However they are worded, all statements below give machine-learned estimates of the named method's results, not calculations or measurements. Some random noise has been added.

According to ML-predicted r2SCAN, the segregation energy (negative when the best interface site is more stable than a site inside the semiconductor) for the Cr interstitial in the interfacial region of Y3Si5/Ge(001) (remark: an idealized interface) equals about -2.94 eV.
Estimated impurity-modified work of separation for a layer of Cu(111) on a substrate of rock salt-type ZrC(001) with an amount of H equivalent to 1/3 ML sandwiched between them (remark: this method has passed no lab check, and failed one on pairs that react) (ML-predicted r2SCAN+rVV10): 2.02 J/m2.
Within the ML-predicted HSE06 approximation, the attachment energy (one extra neutral interstitial joining a neutral cluster, positive if bound) for Ru at an interstitial site bound to a dopant-vacancy complex of composition Ge4V in Si takes the value 3.2 eV.
Evaluating the interface segregation energy (referenced to the dopant inside the semiconductor, negative if the best interface site attracts it) for As at a site normally held by Ge in the interfacial region of amorphous Zr0.8Sc0.2O1.9/Ge(001) (remark: an idealized interface; a learned potential made the glass) with ML-predicted r2SCAN gives -0.4 eV.
For a substitutional Se atom in the interfacial region of TiIr3/Si(001) (remark: an idealized interface), ML-predicted r2SCAN gives the interface segregation energy (lowest-energy interface site minus semiconductor bulk site) as -1.3 eV.
The short answer is that the ML-predicted HSE06 defect-pair binding energy for the nearest-neighbour configuration of the Co-on-Si substitution and Zn occupying one Zr site in zircon, ZrSiO4 (remark: all defects neutral) is 1.38 eV.
ML-predicted HSE06 predicts the pairing energy (isolated neutral defects minus neutral pair, positive if bound) for one Li atom in place of a host In atom immediately neighbouring the P-on-O substitution in In2O3 (Ia-3) to be 3.2 eV.
As for Ir(001) on rutile-type IrO2(110) with 5.0 atoms/nm² of S trapped beneath the film (remark: not checked against measurements), the film-substrate work of separation (including relaxation, with the impurity remaining on the surface where it is more stable) with ML-predicted r2SCAN comes out at 0.4 J/m².
As for Hf at an interstitial site at the junction of Pd and Si(111) (remark: an idealized interface), the segregation energy (final minus initial energy as the dopant leaves the semiconductor interior for the best interface site) with ML-predicted r2SCAN comes out at -2.2 eV.
When W occupying one Ge site with Pt substituting for Ge as its nearest neighbour in SiGe, ordered as zinc blende (the real alloy is random) is treated with ML-predicted HSE06, the pairing energy (isolated neutral defects minus neutral pair, positive if bound) is 0.5 eV.
At the ML-predicted HSE06 level, the pair binding energy (neutral charge states, negative if unbound) for Br substituting for S adjacent to interstitial Ta in bulk 2H-MoS2 is 0.2 eV.
Checked the ML-predicted HSE06 cluster binding energy (isolated neutral vacancy and dopants minus the neutral cluster) for a dopant-vacancy complex of composition MgInV in Ge and got about 2.87 eV.
Modelling a single Ru interstitial located at the Si(111)/W5Si3 (W5Si3 type) boundary (remark: an idealized interface) with ML-predicted r2SCAN, one finds that the best-site segregation energy is about -2.63 eV.
